Estimates for ideal, clean interfaces

ML-predicted r2SCAN+rVV10 predicts that I-4 ZnGa2Se4(100) on I4/mmm Sr3Ti2O7(001) has a work of interfacial separation of 0.26 J m⁻².
ML-predicted r2SCAN+rVV10 gives Au(111) [Fm-3m] grown on AlB₂(10-12) [P6/mmm] a work of interfacial separation of 2.47 J m⁻².
ML-predicted r2SCAN+rVV10 gives Cu₆Sn₅(001) [C2/c] grown on FeS₂(100) [Pa-3] (remark: this method failed a lab check: work of separation) a work of interfacial separation of 1.09 J m⁻².
ML-predicted r2SCAN+rVV10 gives P63/mmc Co(0001) on P63/mmc LaSeF(0001) (remark: this method failed a lab check: work of separation) a work of interfacial separation of 0.99 J m⁻².
ML-predicted r2SCAN+rVV10 predicts that Pt₂Si(100) [I4/mmm] grown on SiSe₂(110) [Ibam] (remark: this method failed a lab check: work of separation) has a work of interfacial separation of 0.44 J m⁻².
ML-predicted r2SCAN+rVV10 gives TiW(100) [Fd-3m] [bcc (100)] grown on TbHg(100) [Pm-3m] a work of interfacial separation of 2.98 J m⁻².
ML-predicted r2SCAN+rVV10 gives Cr₃C(010) [Pnma] grown on TiIr₃(100) [Pm-3m] a work of interfacial separation of 6.53 J m⁻².
ML-predicted r2SCAN+rVV10 gives Fm-3m Pb(100) on R-3m CaCN2(11-20) (remark: this method failed a lab check: work of separation) a work of interfacial separation of 0.43 J m⁻².
ML-predicted r2SCAN+rVV10 predicts that Bi₂Al₄O₉(100) [Pbam] grown on AlP(110) [F-43m] has a work of interfacial separation of 1.3 J m⁻².
ML-predicted r2SCAN+rVV10 gives Co(111) [Fm-3m] grown on LaZn(100) [Pm-3m] a work of interfacial separation of 3.15 J m⁻².
ML-predicted r2SCAN+rVV10 predicts that Os(0001) [P6₃/mmc] grown on KDyS₂(10-14) [R-3m] (remark: this method failed a lab check: work of separation) has a work of interfacial separation of 1.43 J m⁻².
ML-predicted r2SCAN+rVV10 predicts that BiVO₄(010) [Pbcn] grown on BaTiF₆(10-10) [R-3m] has a work of interfacial separation of 0.45 J m⁻².